Rough figures, taken from calculations and perturbed at random

approximate HSE06 predicts that Ca on Hf's site next to W on Hf's site in monoclinic HfO2 has a binding energy (positive if they attract) (Ca_Hf(-2) + W_Hf(-1) → Ca_Hf–W_Hf(-3)) of -0.45 eV.